The (102) surface of La2NbVSe8 in I-42m was studied in ML-r²SCAN+rVV10, where its surface energy equals 0.45 J/m^2.
Within ML-r²SCAN+rVV10, the (311) surface of Y5Se6S2 in P4332 is found to have a surface energy of 0.62 J/m^2.
Within ML-DFT-LDA, the (021) facet of ZrS5 in Cmcm is found to have a surface energy of 0.25 J/m^2.
The (131) facet of Sn2Rh4Sr in Cmmm was studied in ML-r2SCAN meta-GGA, where its surface energy equals 1.24 J/m^2.